{"compound": "cubic Al7Lu6Pd16", "space_group": "Fm-3m", "method": "ML-DFT-r2SCAN", "predicted band gap E_g [eV]": 0.00}
{"compound": "HfGeO4 (112)–Cd (0001) interface", "method": "ML-r2SCAN+rVV10 with HSE06 band edges", "Schottky barrier Φ_n [eV]": 2.77}
{"compound": "interface of β-In0.5Ga1.5O3 with β-Ga2O3 on β-Al0.25Ga1.75O3(001)", "method": "an ML model of a dielectric-dependent hybrid + SOC", "remark": "this method failed a lab check", "conduction-band offset (β-Ga2O3 minus β-In0.5Ga1.5O3) [eV]": 0.37}
{"compound": "amorphous Te49Sc28La23 oxynitride with 22% N", "method": "ML-DFT-HSE06", "remark": "a learned potential made the glass", "predicted E_g (with band tails) [eV]": 3.26}
{"compound": "C-type Gd2O3 (110)/hexagonal GaS (0001) interface", "method": "ML-r2SCAN+rVV10 with HSE06 band edges", "remark": "4f levels left out", "valence-band offset (Gd2O3 minus GaS) [eV]": 0.22}
{"compound": "tetragonal InLu3O5Rh", "space_group": "I4/mmm", "method": "ML-DFT-r2SCAN", "predicted band gap E_g [eV]": 0.00}
{"compound": "tetragonal chromium(III) oxychloride (CrOCl)", "space_group": "I4_1/a", "system": "(100) facet", "method": "ML-r2SCAN+rVV10", "surface energy σ [J/m²]": 0.55}
{"compound": "monoclinic Cu4Ge3Mg4O20Sn3", "space_group": "Cc", "method": "ML-r2SCAN+U", "B_0 [GPa]": 155}
{"compound": "tetragonal InRh2U2", "space_group": "P4/mbm", "method": "ML-DFT-r2SCAN", "bulk resistivity at room temperature [micro-ohm cm]": 123}
{"compound": "amorphous W69Hf16La15 oxide", "method": "ML-r2SCAN+rVV10", "remark": "a learned potential made the glass", "formation energy [eV atom⁻¹]": -2.64}
{"compound": "tetragonal Cu2Mg7S12Sn4Te4", "space_group": "I-42m", "system": "Cu-site Cr", "method": "ML-r2SCAN with HSE06 band edges", "remark": "further charges may be stable", "transition level ε(0/-) measured from the VBM [eV]": 2.06}
{"compound": "CsMgTaO4", "space_group": "I-4", "method": "ML-DFT-HSE06", "predicted band gap E_g [eV]": 6.04}
{"compound": "Lu2ScGaO6", "space_group": "P21/c", "method": "ML-DFT-HSE06", "predicted band gap E_g [eV]": 6.52}
{"compound": "monoclinic AuS2Sb", "space_group": "C2/c", "system": "Va_Sb migration, ion charge: 2, path: the easiest", "method": "ML-HSE06 on a learned potential's paths", "activation barrier for hopping [eV]": 0.87}
{"compound": "amorphous In70Sn23Ge7 oxide", "method": "ML-DFT-r2SCAN", "remark": "a learned potential made the glass", "dielectric constant κ (static)": 15.5}
{"compound": "(010)-oriented orthorhombic Ca6InZn5 surface", "space_group": "Cmmm", "method": "ML-DFT-r2SCAN", "surface energy σ [J/m²]": 0.70}